Machine-learning estimates, not calculations

w-aluminum nitride, Ba–Sn defect pair (Ba_Al–Sn_Al)
functional: ML-estimated HSE06
remark: shallow levels aren't counted
ε(−2/0) − Ev: 4.83 eV

lanthanum aluminate (space group R-3c), Zr diffusing interstitially, rhombohedral, +2 charge state
functional: surrogate r2SCAN
migration barrier: 1.84 eV